Properties predicted by machine learning (not first-principles results).

ML-DFT-r2SCAN run on CrAlSi2 in P-31m, Al_Si + Si_Al antisite pair, charge: 0 finished: total energy change on exchanging the positions of two nearby atoms = 0.31 eV
ML-DFT-HSE06 run on KBS3 in P2_1/c, B-site Be (Be_B) (remark: further charges may be stable) finished: acceptor ionization energy (0/1-) = 0.67 eV
an ML model of a dielectric-dependent hybrid + SOC run on β-Ga1.25Al0.75O3/β-Al1.25In0.25Ga0.5O3 interface on a (010) β-Al0.5In0.5GaO3 substrate (remark: this method failed a lab check) finished: conduction band offset Ec(β-Al1.25In0.25Ga0.5O3) − Ec(β-Al0.75Ga1.25O3) = 0.02 eV
an ML model of a dielectric-dependent hybrid + SOC run on β-Al1.5In0.25Ga0.25O3/β-Al0.75Ga1.25O3 on β-Al0.75In0.25GaO3(001) (remark: this method failed a lab check) finished: conduction band offset Ec(β-Al0.75Ga1.25O3) − Ec(β-Al1.5In0.25Ga0.25O3) = -0.24 eV
ML-DFT-HSE06 run on TeS4 in Cc finished: predicted energy band gap = 2.03 eV
ML-r²SCAN+rVV10 run on CsNaLiBeAs2Se in Pc finished: predicted energy band gap = 0.44 eV
an ML model of a dielectric-dependent hybrid + SOC run on β-Al0.5In0.25Ga1.25O3/β-AlGaO3 interface on a (010) β-Al0.5Ga1.5O3 substrate (remark: this method failed a lab check) finished: valence band offset Ev(β-Al0.5In0.25Ga1.25O3) − Ev(β-AlGaO3) = 0.13 eV
ML-DFT-r2SCAN run on Ca8Rh4B in Fd-3m finished: direction-averaged coefficient of linear thermal expansion (CLTE) at 300 K = 13.0 ×10⁻⁶ K⁻¹
ML-DFT-r2SCAN run on TbZr2Ru3(0 0 1) slab in P4/mmm finished: work function Φ = 2.48 eV
ML-DFT-r2SCAN run on Co3Nb2O6 in R32 finished: modulus of rigidity (G) = 57 GPa
ML-r²SCAN+rVV10 with HSE06 band edges run on MoO2(010) [P2_1/c]/La2O2Se(0001) [P-3m1] interface (remark: this method failed a lab check) finished: n-type SBH = 2.24 eV
ML-DFT-r2SCAN run on amorphous Co59Fe17Te13P11 (remark: a learned potential made the glass) finished: mass density (ρ) = 7.97 g cm⁻³